Output of a DFT surrogate for possibly hypothetical materials:

formula	symmetry	functional	remark	estimated band gap [eV]
CsErZnTe3	Cmcm	ML-DFT-HSE06	4f levels left out	2.09